formula	symmetry	functional	result
ruthenium bismuth antimonide RuBiSb	P21/c, #14	ML-r2SCAN	hole mass 0.64 m_e
rubidium sodium lead chloride RbNaPbCl6	P312, #149	ML-r²SCAN+rVV10	hole mass 15.4 m_e
MgCoSnF6	P312	ML-r²SCAN+U	hole mass 1.95 m_e
beryllium sulfide	F-43m, #216	ML-r²SCAN+rVV10, without spin-orbit coupling, averaged at 300 K, over all directions	average hole effective mass 0.69 m_e
calcium tin chloride CaSn2Cl6	R-3m, #166	ML-r²SCAN+rVV10	hole mass 2.01 m_e
CaSbAsO6	P-31c, #163	ML-r²SCAN+rVV10	hole mass 6.7 m_e
TiRuSi2Se6	R3, #146	ML-r²SCAN+rVV10	hole mass 1.94 m_e
GaClO	Pmmn	ML-r2SCAN	hole mass 1.88 m_e
KLiSi10O21	P2/c, #13	ML-r²SCAN+rVV10	hole mass 8.7 m_e
lanthanum yttrium gallium oxide LaYGa2O6	I41/a, #88	ML-r2SCAN	hole mass 3.3 m_e
ordered K0.125Rb0.875MnPO5	P-1, #2	ML-r²SCAN+U	hole mass 18.9 m_e
magnesium manganese fluoride MgMn3F8	C222, #21	ML-r²SCAN+U	hole mass 12.8 m_e
UHSeI	R3m, #160	ML-r²SCAN+rVV10	hole mass 6.8 m_e
K3Mg2SbO6	C2/m	ML-r2SCAN	hole mass 4.0 m_e
Ca2CeZnS5	Cmc21	ML-r²SCAN+rVV10	hole mass 1.49 m_e
C17H16O3S	P-1, #2	ML-r²SCAN+rVV10	hole mass 10.1 m_e
Eu2H3Br	Amm2, #38	ML-r2SCAN	hole mass 7.7 m_e
Ba4Te3O	Cmmm, #65	ML-r²SCAN+rVV10	hole mass 0.77 m_e
strontium praseodymium aluminum telluride Sr2PrAlTe5	Cmc21, #36	ML-r²SCAN+rVV10, without spin-orbit coupling, averaged at 300 K	average hole effective mass 0.76 m_e
MgH8C10SN3	C2, #5	ML-r²SCAN+rVV10	hole mass 6.6 m_e
Li4Mn4Cd3BiO12	P63, #173	ML-r²SCAN+U	hole mass 5.6 m_e
Y2Hf2O5Se2	I4/mmm	ML-r2SCAN	hole mass 0.69 m_e
Sr2ZnTeO6	Fm-3m, #225	ML-r²SCAN, without spin-orbit coupling, averaged at 300 K, over all directions	average hole effective mass 1.52 m_e
Si7H7BiO3S	Cmm2, #35	ML-r²SCAN+rVV10	hole mass 1.27 m_e
rubidium orthovanadate	P1, #1	ML-r2SCAN	hole mass 14.3 m_e
C5H3PO3Cr	Pna21, #33	ML-r²SCAN+rVV10	hole mass 18.7 m_e
Mg5SiCClO8F	P-1	ML-r²SCAN+rVV10	hole mass 10.8 m_e
ScCuIn2S4	I-42m	ML-r2SCAN	hole mass 1.78 m_e
sodium yttrium hafnium selenide Na3Y3HfSe8	R-3m, #166	ML-r²SCAN+rVV10	hole mass 0.76 m_e
SrCo2F6	P-31m	ML-r²SCAN+U	hole mass 23.2 m_e
cesium mercury fluoride Cs4Hg3F10	I4/mmm, #139	ML-r²SCAN+rVV10	hole mass 1.35 m_e
MoN12	P213	ML-r2SCAN	hole mass 10.9 m_e